TiCu₂Ge₄Se₈ (P1̄), temperature: 300
functional: ML-r²SCAN+rVV10
average LTC at room temperature excluding isotope scattering, from r2SCAN Boltzmann transport calculations: 1.75 W/m-K

Nb₈Sr₅Ba₅O₃₀ (P1), calculated at 300 K
functional: ML-r²SCAN
lattice thermal conductivity κl in the absence of isotopic disorder: 1.76 W/m-K

Al₂Ti₂LuO₈F (P1̄), calculated at 300 K
functional: ML-r²SCAN+rVV10
lattice thermal conductivity κl in the absence of isotopic disorder: 5.7 W/m-K

Ir₂VScSb₂ (Pmn2₁), temperature: 300
functional: ML-r²SCAN
average LTC at room temperature excluding isotope scattering, from r2SCAN Boltzmann transport calculations: 10.6 W/m-K

SnBe₂SiN₄ (I4̄), calculated at 300 K
functional: ML-r²SCAN
lattice thermal conductivity κl in the absence of isotopic disorder: 45 W/m-K

Cs2SiSb2 (Ibam)
functional: ML-r²SCAN
average LTC at room temperature excluding isotope scattering, from r2SCAN Boltzmann transport calculations: 0.79 W/m-K

Al6UO12 (C2/m)
functional: ML-r²SCAN
average LTC at room temperature excluding isotope scattering, from r2SCAN Boltzmann transport calculations: 10.2 W/m-K

RuBi₂AgO₆ (P2₁/m), calculated at 300 K
functional: ML-r²SCAN
lattice thermal conductivity κl in the absence of isotopic disorder: 1.57 W/m-K

SnBe₂GeP₄ (I4̄)
functional: ML-r²SCAN
average LTC at room temperature excluding isotope scattering, from r2SCAN Boltzmann transport calculations: 45 W/m-K

BaCoN3 (C2/m), at 300 K
functional: ML-r²SCAN
lattice thermal conductivity κl in the absence of isotopic disorder: 1.43 W/m-K

Bi₂Ca₆Se₂S₇ (R3m), calculated at 300 K
functional: ML-r²SCAN+rVV10
lattice thermal conductivity κl in the absence of isotopic disorder: 3.5 W/m-K

SrMg2(AsO4)2 (R-3), at 300 K
functional: ML-r²SCAN+U
lattice thermal conductivity κl in the absence of isotopic disorder: 1.95 W/m-K

Pd₃Cd₂O₈ (R3̄m)
functional: ML-r²SCAN
average LTC at room temperature excluding isotope scattering, from r2SCAN Boltzmann transport calculations: 18.0 W/m-K

RbAsO3 (P-1)
functional: ML-r²SCAN
average LTC at room temperature excluding isotope scattering, from r2SCAN Boltzmann transport calculations: 0.64 W/m-K

BiSc₃Zr₂O₁₀ (P1̄), calculated at 300 K
functional: ML-r²SCAN
lattice thermal conductivity κl in the absence of isotopic disorder: 2.75 W/m-K

Bi₃LaS₆ (R3̄)
functional: ML-r²SCAN+rVV10
average LTC at room temperature excluding isotope scattering, from r2SCAN Boltzmann transport calculations: 1.12 W/m-K

Ga₂SrAs₂O₇ (R32)
functional: ML-r²SCAN
average LTC at room temperature excluding isotope scattering, from r2SCAN Boltzmann transport calculations: 2.54 W/m-K

Fe₃Ba₂F₁₀ (P2₁/c), calculated at 300 K
functional: ML-r²SCAN+U
lattice thermal conductivity κl in the absence of isotopic disorder: 1.16 W/m-K

NiCoScO4 (Imma), at 300 K
functional: ML-r²SCAN+U
lattice thermal conductivity κl in the absence of isotopic disorder: 27.9 W/m-K

SrBiO3 (P21/c), temperature: 300
functional: ML-r²SCAN
average LTC at room temperature excluding isotope scattering, from r2SCAN Boltzmann transport calculations: 1.67 W/m-K

PdCoLu₆Cl₁₂ (P3̄), calculated at 300 K
functional: ML-r²SCAN+rVV10
lattice thermal conductivity κl in the absence of isotopic disorder: 1.07 W/m-K

ZrCs₂Te₂S (P2₁/m), calculated at 300 K
functional: ML-r²SCAN+rVV10
lattice thermal conductivity κl in the absence of isotopic disorder: 0.44 W/m-K

TcTaO₄ (Pmma), temperature: 300
functional: ML-r²SCAN+rVV10
average LTC at room temperature excluding isotope scattering, from r2SCAN Boltzmann transport calculations: 27.1 W/m-K

ZnAg₂GeTe₄ (I4̄), temperature: 300
functional: ML-r²SCAN+rVV10
average LTC at room temperature excluding isotope scattering, from r2SCAN Boltzmann transport calculations: 1.22 W/m-K